# Learned estimates of DFT results for materials that may not exist (not simulated directly)

[ML-r2SCAN] Ca5Zn3Co2Ag10 (space group P-3), Ca and Zn on each other's sites, charge: 0: swap energy ΔE_swap for two nearby atoms = 1.0 eV